Estimated by a model fitted to DFT

ML-estimated DFT-HSE06 gives the complex formed by a substitutional Te impurity and vanadium at an interstitial site in diamond-cubic Ge [Fd$\bar{3}$m, cubic] (remark: shallow levels aren't counted) an E(+3/+2) - E$_{VBM}$ of 0.09 eV. ML-estimated DFT-HSE06 predicts that a Cu–Mg defect pair (Cu$_{\mathrm{Hf}}$–Mg$_{\mathrm{Hf}}$) in zircon-type HfSiO$_{4}$ has an association energy (Fermi energy at mid-gap, positive means attraction) of -1.06 eV.